Machine-learning estimates, not calculations

{"compound": "tetragonal FePt(001) deposited on trigonal MgI2(0001)", "method": "ML-predicted r²SCAN+rVV10", "remark": "this method failed a lab check: work of separation", "work per unit area to separate the interface into two free surfaces [J/m2]": 0.3}
{"compound": "tetragonal LaOF(001) deposited on tetragonal Ba3In2O6(001)", "method": "ML-predicted r²SCAN+rVV10", "work per unit area to separate the interface into two free surfaces [J/m2]": 1.3}
{"compound": "P4/mmm TiAl(001) on Pm-3m MgAu(110)", "method": "ML-predicted r²SCAN+rVV10", "work per unit area to separate the interface into two free surfaces [J/m2]": 3.01}
{"compound": "R-3m MoB2(10-14) on P-3m1 Mg3Sb2(0001)", "method": "ML-predicted r²SCAN+rVV10", "remark": "this method failed a lab check: work of separation", "work per unit area to separate the interface into two free surfaces [J/m2]": 1.64}
{"compound": "cubic NaBr(100) deposited on rhombohedral InSe(0001)", "method": "ML-predicted r²SCAN+rVV10", "work per unit area to separate the interface into two free surfaces [J/m2]": 0.18}
{"compound": "hexagonal NdGa2(10-12) deposited on tetragonal NaMgAs(001)", "method": "ML-predicted r²SCAN+rVV10", "remark": "this method failed a lab check: work of separation", "work per unit area to separate the interface into two free surfaces [J/m2]": 1.03}
{"compound": "tetragonal FePt(001) deposited on cubic HoTl(100)", "method": "ML-predicted r²SCAN+rVV10", "work per unit area to separate the interface into two free surfaces [J/m2]": 4.1}
{"compound": "rhombohedral InF3(01-12) deposited on columbite MgNb2O6(100)", "method": "ML-predicted r²SCAN+rVV10", "work per unit area to separate the interface into two free surfaces [J/m2]": 1.02}
{"compound": "hexagonal Ru7B3(11-20) deposited on bcc Nb(110)", "method": "ML-predicted r²SCAN+rVV10", "work per unit area to separate the interface into two free surfaces [J/m2]": 5.9}
{"compound": "L12 NbRh3(100) deposited on orthorhombic LaAsTe(001)", "method": "ML-predicted r²SCAN+rVV10", "remark": "this method failed a lab check: work of separation", "work per unit area to separate the interface into two free surfaces [J/m2]": 2.16}
{"compound": "Pbcn Mo2C(101) on R-3m RbLuS2(0001)", "method": "ML-predicted r²SCAN+rVV10", "remark": "this method failed a lab check: work of separation", "work per unit area to separate the interface into two free surfaces [J/m2]": 0.45}
{"compound": "rhombohedral Pd20Te7(11-20) deposited on tetragonal Ba2OTe(001)", "method": "ML-predicted r²SCAN+rVV10", "remark": "this method failed a lab check: work of separation", "work per unit area to separate the interface into two free surfaces [J/m2]": 0.87}
{"compound": "P63/mmc Mg(10-10) on Fm-3m CaTe(100)", "method": "ML-predicted r²SCAN+rVV10", "remark": "this method failed a lab check: work of separation", "work per unit area to separate the interface into two free surfaces [J/m2]": 0.47}
{"compound": "pyrochlore Ca2Ta2O7(110) deposited on rhombohedral SrNiF6(10-10)", "method": "ML-predicted r²SCAN+rVV10", "work per unit area to separate the interface into two free surfaces [J/m2]": 0.61}
{"compound": "orthorhombic Ni2Ge(001) deposited on cubic LiBr(100)", "method": "ML-predicted r²SCAN+rVV10", "remark": "this method failed a lab check: work of separation", "work per unit area to separate the interface into two free surfaces [J/m2]": 0.85}
{"compound": "Pm-3m YMg(100) on Im-3 IrAs3(100)", "method": "ML-predicted r²SCAN+rVV10", "remark": "this method failed a lab check: work of separation", "work per unit area to separate the interface into two free surfaces [J/m2]": 3.73}
{"compound": "orthorhombic CrB(111) deposited on trigonal CaZn2P2(0001)", "method": "ML-predicted r²SCAN+rVV10", "remark": "this method failed a lab check: work of separation", "work per unit area to separate the interface into two free surfaces [J/m2]": 1.6}
{"compound": "hexagonal WB2(0001) deposited on tetragonal ZrAl3(001)", "method": "ML-predicted r²SCAN+rVV10", "work per unit area to separate the interface into two free surfaces [J/m2]": 4.56}
{"compound": "hexagonal Dy(0001) deposited on tetragonal Hf2Ge(101)", "method": "ML-predicted r²SCAN+rVV10", "work per unit area to separate the interface into two free surfaces [J/m2]": 2.73}
{"compound": "Fm-3m PtIn2(110) on Pm-3m TiIr3(100)", "method": "ML-predicted r²SCAN+rVV10", "work per unit area to separate the interface into two free surfaces [J/m2]": 3.38}
{"compound": "rhombohedral KNdTe2(10-11) deposited on hexagonal BN(0001)", "method": "ML-predicted r²SCAN+rVV10", "work per unit area to separate the interface into two free surfaces [J/m2]": 0.22}
{"compound": "tetragonal TaP(101) deposited on orthorhombic Y4C5(010)", "method": "ML-predicted r²SCAN+rVV10", "work per unit area to separate the interface into two free surfaces [J/m2]": 2.79}
{"compound": "P3121 GeO2(10-11) on Pnnm RuSb2(101)", "method": "ML-predicted r²SCAN+rVV10", "work per unit area to separate the interface into two free surfaces [J/m2]": 1.79}
{"compound": "P63/mmc Mg(10-10) on Fm-3m CoSi2(110)", "method": "ML-predicted r²SCAN+rVV10", "work per unit area to separate the interface into two free surfaces [J/m2]": 2.4}